ML-r2SCAN+rVV10 gives Bi-Nb-Ge-Al-O glass (cation ratio Bi:Nb:Ge:Al = 55:23:15:7) (remark: a learned potential made the glass) a formation energy of -1.96 eV/atom.
ML-r2SCAN+rVV10 gives Ti-doped Al2O3 glass (4 cation % Ti) (remark: a learned potential made the glass) a formation energy of -3.22 eV/atom.
ML-r2SCAN+rVV10 gives Si-La-Ti-O glass (cation ratio Si:La:Ti = 48:30:22) (remark: a learned potential made the glass) a formation energy of -3.32 eV/atom.
ML-r2SCAN+rVV10 gives Bi/W-doped P2O5 glass (12 cation % Bi and 10 cation % W) (remark: a learned potential made the glass) a formation energy of -2.16 eV/atom.
ML-r2SCAN predicts that non-crystalline copper-tantalum-phosphorus (33 at.% Cu, 28 at.% Ta and 39 at.% P) (remark: a learned potential made the glass) has a formation energy of -0.28 eV/atom.
ML-r2SCAN+rVV10 gives In-Ga-Zn-Sn-O glass (cation ratio In:Ga:Zn:Sn = 45:26:18:11) (remark: a learned potential made the glass) a formation energy of -1.80 eV/atom.
ML-r2SCAN+rVV10 predicts that amorphous Hf47Al27In26 oxynitride with 50% N (remark: a learned potential made the glass) has a formation energy of -2.18 eV/atom.
ML-r2SCAN+rVV10 predicts that boron-carbon-nitrogen glass (80 at.% B, 7 at.% C and 13 at.% N, 2.268 g/cm3) (remark: a learned potential made the glass) has a formation energy of -0.01 eV/atom.
ML-r2SCAN gives non-crystalline nickel-copper-silicon (69 at.% Ni, 18 at.% Cu and 13 at.% Si) (remark: a learned potential made the glass) a formation energy of -0.08 eV/atom.
ML-r2SCAN+rVV10 predicts that Zn-Sn-Ta-O glass (cation ratio Zn:Sn:Ta = 45:30:25) (remark: a learned potential made the glass) has a formation energy of -2.11 eV/atom.
ML-r2SCAN gives amorphous Ti21W30Co31N18 (remark: a learned potential made the glass) a formation energy of -0.20 eV/atom.
ML-r2SCAN+rVV10 gives tantalum-nitrogen glass (87 at.% Ta and 13 at.% N, 2.269 g/cm3) (remark: a learned potential made the glass) a formation energy of -0.03 eV/atom.